These calculated values have been blurred a little, so none is exact

* monoclinic HfO2, Sn on Hf's site next to a vacancy of Hf: approximate HSE06 (remark: the host may rearrange around Sn_Hf–v_Hf(-2); Sn_Hf–v_Hf can rearrange into a lower defect; the host may rearrange around v_Hf(-2)) binding energy of the pair in charge state -2 0.33 eV